Estimated by a model fitted to DFT

{"formula": "Pb (001) in contact with Zr-ended SrZrO3 (010) (orthorhombic perovskite type)", "xc": "ML-predicted r2SCAN+rVV10", "remark": "this method failed a lab check: a work of adhesion's change between two substrates", "ideal work of separation [J/m2]": 0.6}
{"formula": "CoPt (001) (P4/mmm) grown on ZrN (100) (Fm-3m)", "xc": "ML-predicted r2SCAN+rVV10", "ideal work of separation [J/m2]": 3}
{"formula": "NaAlF4 (010) (Cmcm) grown on BiOF (001) (P4/nmm)", "xc": "ML-predicted r2SCAN+rVV10", "ideal work of separation [J/m2]": 0.4}
{"formula": "RbNdO2 (0001) (R-3m) grown on Ag3PS4 (010) (Pmn21)", "xc": "ML-predicted r2SCAN+rVV10", "ideal work of separation [J/m2]": 0.5}
{"formula": "Be (0001) (P63/mmc) grown on Ti3InN (110) (Pm-3m)", "xc": "ML-predicted r2SCAN+rVV10", "ideal work of separation [J/m2]": 3.6}
{"formula": "Fd-3m Si(110) on R-3m KSmS2(10-11)", "xc": "ML-predicted r2SCAN+rVV10", "ideal work of separation [J/m2]": 0.9}
{"formula": "BaHCl (001) (P4/nmm) grown on CaSc2O4 (001) (Pnma)", "xc": "ML-predicted r2SCAN+rVV10", "ideal work of separation [J/m2]": 0.6}
{"formula": "Fm-3m RbI(110) on Pm-3m Sr3BiN(110)", "xc": "ML-predicted r2SCAN+rVV10", "ideal work of separation [J/m2]": 0.6}
{"formula": "Mn2Au (110) (I4/mmm) grown on CuAu3 (111) (Pm-3m)", "xc": "ML-predicted r2SCAN+rVV10", "ideal work of separation [J/m2]": 2.6}
{"formula": "P21/m HfTe3(001) on P63/mmc Ru(0001)", "xc": "ML-predicted r2SCAN+rVV10", "ideal work of separation [J/m2]": 1.8}
{"formula": "Pm-3n W(100) on I222 Ag2BaSnS4(001)", "xc": "ML-predicted r2SCAN+rVV10", "remark": "this method failed a lab check: work of separation", "ideal work of separation [J/m2]": 2.7}
{"formula": "P-6m2 NbN(10-10) on I4/mmm Gd2BiO2(001)", "xc": "ML-predicted r2SCAN+rVV10", "ideal work of separation [J/m2]": 2.9}